## Ni(001)/Ta2Si(112) (CuAl2 type) interface
ML-r2SCAN+rVV10 results
remark: this method failed a lab check
work of separation: 4.79 J/m²

## amorphous ScO0.91N0.39/Ge stack
ML-r2SCAN with hybrid band edges results
remark: a learned potential made the glass; this method failed a lab check
electron barrier: 1.91 eV

## indium fluoride (InF3) (R-3c, no. 167), interstitial Cl atom (Cl_i), growth conditions giving the lowest defect formation energy
ML-r2SCAN with HSE06 band edges results
remark: further charges may be stable
formation energy with Fermi level in mid gap: 2.76 eV

## GdSi (Cmcm), (010) surface
ML-r2SCAN+rVV10 results
work function: 2.53 eV

## Ga2PoS4 (I4/m, no. 87)
ML-r2SCAN+rVV10 results
hole mass: 1.32 m_e

## Ga4As2O9 (P321, no. 150), (22-41) surface
ML-r2SCAN+rVV10 results
surface energy: 0.94 J/m2

## glassy TeO2–ZrO2 (50 mol% TeO2, 50 mol% ZrO2)
ML-r2SCAN+rVV10 results
remark: a learned potential made the glass
Young's modulus: 67 GPa

## CuAl2/AlSb(001) interface
ML-r2SCAN with HSE06 band edges results
remark: this method failed a lab check
electron barrier: 0.90 eV